Provenance: each value below was estimated by a machine-learned model emulating the named method, and none was calculated or measured. Some random noise has been added.

The ML-predicted r2SCAN+rVV10 relaxed work of separation (cost per unit area of detaching the film, with the impurity on the more favourable face) for an interface holding sulfur at an areal density of 9.4 nm^-2 between Pt(001) and rutile-structured IrO₂(100) (remark: this method has passed no lab check, and failed one on pairs that react) is about 1.0 J m-2.
Within ML-predicted r2SCAN meta-GGA, the film-substrate work of separation (including relaxation, with the impurity remaining on the surface where it is more stable) for the interface between Pt(001) and lithium niobate-structured LiTaO₃(10-10) containing a sheet density of 5.7e14 nitrogen atoms per cm² (remark: not checked against measurements) comes to about 0.3 J m-2.
The ML-predicted r2SCAN+rVV10 functional places the work of separation (relaxed, with the impurity staying on whichever surface gives the lower energy) for Ni(001) on TiO2-ended cubic perovskite-structured SrTiO₃(001) with 10.5 atoms/nm² of manganese between them (remark: this method failed a lab check: a work of adhesion's change between two substrates) at 2.86 J m-2.
Result for Ti(0001) on Al-ended 211 MAX-structured Ti₂AlC(0001) with boron at a dose of 3.5e14 cm^-2 trapped beneath the film (remark: this method has passed no lab check, and failed one on pairs that react), ML-predicted r2SCAN+rVV10 level, relaxed work of separation (impurity left on the energetically preferred surface): 3.37 J m-2.
At the ML-predicted r2SCAN+rVV10 level, the separation energy per unit area (after relaxation, impurity kept on the side that minimizes the energy) for the Li(110)/wurtzite-structured ZnO(10-10) junction incorporating 3/4 ML of chromium (remark: this method failed a lab check: a work of adhesion's change between two substrates) is 1.9 J m-2.
The work of adhesion (energy per area to part the interface into relaxed surfaces, leaving the impurity where the energy is lower) that ML-predicted r2SCAN meta-GGA assigns to the interface between Pt(111) and fluorite-structured SrF₂(110) containing 0.55 ML of boron (remark: not checked against measurements) is about 0.32 J m-2.
